Predictions of a model fitted to DFT for known or invented materials (not first-principles results):

a-SiO2/(Ac,Tm)Ox/a-HfO2 (Ac:Tm = 50:50 in the interlayer) by ML-r2SCAN (remark: a learned potential made the glass; this method failed a lab check; the HfO2 is largely crystalline) → threshold voltage shift -0.433 V
MoB on CdS(10-10) by ML-r2SCAN with HSE06 band edges (remark: this method failed a lab check) → n-type SBH 0.20 eV